Sr5Pt2Zn5 (C2/m)
functional: ML-DFT (r2SCAN)
bare plasma frequency ωpl: 3.34 eV

Sr2AgAs (Amm2)
functional: ML-r2SCAN+rVV10
bare plasma frequency ωpl: 0.59 eV

orthorhombic Fe₆NiSn₂S₉ (No. 71)
functional: ML-DFT (r2SCAN)
bare plasma frequency ωpl: 1.15 eV

orthorhombic Fe₂ScC₃ (No. 62)
functional: ML-DFT (r2SCAN)
plasma energy ħω_p (r2SCAN): 1.91 eV